Rough figures, taken from calculations and perturbed at random

monoclinic ZrO2 (space group P21/c), Ga_i diffusion, triply positive
functional: approximate r2SCAN
migration barrier in the (1 0 0) plane: 1.92 eV

beta-Ga2O3 (space group C2/m), H_i defect
functional: approximate HSE06
remark: at or just beyond a band edge in HSE06
transition level ε(+/-) measured from the VBM: 3.88 eV